Task: estimate the ML model of the study of adsorption in HSE06 (starting from r2SCAN's structures) result for the (101) surface of MnNi₁₅Al₄ in P4/mmm.
Answer: CO adsorption energy (HSE06) -2.08 eV

Q: What does ML-BEEF-vdW, on RPBE's structures give for the (112̄0) surface of CdGaSbS in R3m?
A: The BEEF-vdW oxygen adsorption energy E_ads is 0.74 eV.

Task: estimate the ML-r²SCAN result for the (10-10) surface of Zn2InGaS5 in P63/mmc.
Answer: *OH adsorption energy ΔE from r2SCAN 0.81 eV

Task: estimate the ML-r²SCAN result for the (212) surface of MgPd4Zn3 in P4/mmm.
Answer: *COOH adsorption energy ΔE from r2SCAN -1.19 eV

Q: What does ML-r²SCAN give for the (011) surface of Fe2CoPt6 in Fmmm?
A: The adsorption energy E_ads of H at the r2SCAN level is -0.54 eV.

Q: What does ML-r²SCAN give for the (011) surface of Na₂Au₃As in Immm?
A: The adsorption energy E_ads of H at the r2SCAN level is -0.04 eV.

Q: What does an ML model of the study of adsorption in HSE06+D4 (starting from r2SCAN's structures) give for the (101) surface of Nb₅GaSb₂ in I4/mcm?
A: The E_ads(O) from HSE06+D4 is -2.54 eV.

Q: What does ML-RPBE give for the (110) surface of MoPt2-type WPt₂?
A: The CH₃ adsorption energy (RPBE) is 0.66 eV.

Task: estimate the ML-RPBE result for the (101) surface of γ-SrRh₂As₂.
Answer: CO adsorption energy (RPBE) -1.21 eV

Task: estimate the ML-r²SCAN result for the (203̄) surface of Fe₂Ni₅ in C2/m.
Answer: *HCOO adsorption energy ΔE from r2SCAN -1.88 eV

Q: What does ML-RPBE give for the (111̄) surface of Ca₈Cu₂Zn in Cm?
A: The RPBE adsorption energy of H is -0.59 eV.

Task: estimate the ML-RPBE result for the (001) surface of Mg3Si4Sn4SbIr4Pt4 in Amm2.
Answer: RPBE adsorption energy of S -0.37 eV

Task: estimate the ML-r²SCAN result for the (111) surface of BaNi₆O₈ in Fm3̄m.
Answer: adsorption energy E_ads of N at the r2SCAN level 0.96 eV

Q: What does ML-BEEF-vdW, on RPBE's structures give for the (001) surface of MgAgGe in Pnma?
A: The E_ads of CO (BEEF-vdW) is -0.35 eV.

Task: estimate the ML-RPBE result for the (001) surface of Ba₂MgGa₄Al₃ in P4̄m2.
Answer: RPBE adsorption energy of H -0.17 eV

Q: What does ML-r²SCAN give for the (0001) surface of Pt₃Sb₄Te₂ in P31m?
A: The adsorption energy E_ads of H at the r2SCAN level is 0.28 eV.